# Approximate values from a learned model for known or invented materials (not calculations)

At the ML-HSE06 + SOC level, the HgZnS (Hg fraction 0.3125)/InAlAs (In fraction 0.0625) heterojunction, strained to Hg₀.₄₃₇₅Mg₀.₅₆₂₅S (110) (remark: this method failed a lab check) shows a conduction band discontinuity ΔEc (positive if higher in the second layer) of 0.9 eV.
According to ML-r²SCAN+rVV10, AlSb₄Te₇ [No. 164] has a predicted band gap Eg of 0.0 eV.